ML-r2SCAN gives the (010) surface plane of Be3AlPSe3 [Pmc2_1] an ionization potential of 5.93 eV.
ML-r2SCAN gives the (120) surface plane of ordered CdTe0.5Se0.5 [Pna2_1] an ionization potential of 5.74 eV.
ML-r2SCAN gives the (010) surface plane of NiInF5 [C2/c] an ionization potential of 7.82 eV.
ML-r2SCAN gives the (001) surface plane of Cs2Ag2TiTe4 [P4_2/mcm] an ionization potential of 2.19 eV.
ML-r2SCAN predicts that the (100) surface of FeGeP2 [Pna21] has an ionization potential of 5.05 eV.
ML-r2SCAN predicts that the (110) surface of Nd2ZnGeO6 [Cmc21] (remark: 4f levels left out) has an ionization potential of 5.73 eV.
ML-r2SCAN gives the (101) surface plane of CuAl4As3Te2 [I-4m2] an ionization potential of 5.18 eV.
ML-r2SCAN predicts that the (100) surface plane of Ni2W(CN)8 [I4/mcm] has an ionization potential of 5.93 eV.